# Machine-learning estimates for real and hypothetical materials (not calculations)

[ML-DFT (r2SCAN)] melilite-type Pr2Be2GeO7(2 0 1) slab (remark: 4f levels left out): ionization potential (IP) = 5.98 eV
[ML-DFT (r2SCAN)] lanthanum titanium molybdenum oxide (La4TiMo2O14) [R-3m], (01-12) slab: ionization potential (IP) = 6.41 eV
[ML-r2SCAN and HSE06] La2Ti14Mn7Pd7O45 [P212121]: total (electronic + ionic) dielectric constant = 28.1
[ML-r2SCAN+rVV10] Tl2V9GaTe6Se3 [I4/mmm]: shear modulus = 20.8 GPa
[ML-HSEsol] BeZn7Se7S [P63mc]: electronic contribution to the dielectric constant = 5.90
[ML-r2SCAN+rVV10] amorphous Lu57Mo34Al9 oxynitride with 20% N (remark: a learned potential made the glass): material density = 7.60 g/cm^3
[ML-DFT (r2SCAN)] Ge(001) with a Mg2La overlayer: interfacial energy γ = -1.14 J/m²
[ML-r2SCAN+rVV10 with HSE06 band edges] cubic C(111) with a CrB4(001) overlayer, lattice match 2 (remark: this method failed a lab check): electron barrier height = 4.37 eV
[ML-r2SCAN+U] Na4Ni(P2O7)F2 [Imma]: shear modulus = 36.4 GPa
[ML-DFT (r2SCAN)] potassium magnesium beryllium hydride (K8Mg3BeH16) [Cmcm]: shear modulus = 15.5 GPa
[ML-r2SCAN+rVV10] KLa2AgTeMo2Se7(01-12) slab [R3], from the bulk band edges: ionization potential (IP) = 4.76 eV
[ML-r2SCAN with HSE06 band edges] strontium tungsten oxide (Sr3WO6) [R-3], Gd incorporated on the Sr sublattice (GdSr), growth conditions giving the lowest defect formation energy (remark: further charges may be stable): formation energy (EF = Eg/2) = -1.05 eV
[ML-DFT (r2SCAN)] Mn-Cu-Sn compound MnCuSn4 [P4/mcc]: compression modulus = 62 GPa
[ML-DFT (r2SCAN)] La3Si3Ni3Pt2 [Cm]: plasma frequency = 2.73 eV
[ML-hybrid DFT (HSE06)] Sr2Cu2TeSF2 [P4mm]: predicted band gap = 2.40 eV
[ML-r2SCAN with hybrid band edges] amorphous B0.9Zn0.1O1.45/GaAs heterojunction (remark: a learned potential made the glass; this method failed a lab check): electron tunneling barrier = 3.66 eV